Estimated by a model fitted to DFT

| Compound | Symmetry | System | Method | Remark | Result |
|---|---|---|---|---|---|
| monoclinic zirconia | - | Cu(Zr)-Kᵢ complex | ML-estimated HSE06 | shallow levels aren't counted | trap level Et − Ev (+1/0) 0.71 eV |
| diamond-cubic carbon | Fd-3m, #227 | diffusion of C-site Co via C vacancies, singly positive | ML-predicted r²SCAN | - | migration barrier 8.18 eV |
| cubic yttrium oxide | - | F(O)-Mo(Y) complex | ML-estimated HSE06 | - | Eb (energy cost of separating the pair) for (F(O)-Mo(Y))⁰ formed from F(O)⁺¹ + Mo(Y)⁻¹ 0.69 eV |
| m-hafnium oxide | - | Mo(Hf)-Ta(Hf) complex | estimated HSE06 | - | Eb (energy cost of separating the pair) for (Mo(Hf)-Ta(Hf))⁺² formed from Mo(Hf)⁺¹ + Ta(Hf)⁺¹ -0.16 eV |
| c-indium oxide | - | Fe(In)-Oᵢ complex | ML-predicted HSE06 | - | Eb (energy cost of separating the pair) for Fermi level at the host's own trapped hole's level -0.03 eV |
| monoclinic HZO (HfZrO₄) | Pc, #7 | Ti(Zr)-Kᵢ complex, atomically ordered alloy | ML-HSE06 | shallow levels aren't counted | trap level Et − Ev (+2/+1) 0.51 eV |
| zinc-blende GaP | F-43m | Re on Ga's site next to Sc on Ga's site | surrogate HSE06 | shallow levels aren't counted | trap level Et − Ev (+2/+1) 0.41 eV |
| monoclinic gallium oxide | - | Ba(Ga)-Be(Ga) complex | surrogate HSE06 | - | Eb (energy cost of separating the pair) for (Ba(Ga)-Be(Ga))⁰ formed from Ba(Ga)⁰ + Be(Ga)⁰ 1.44 eV |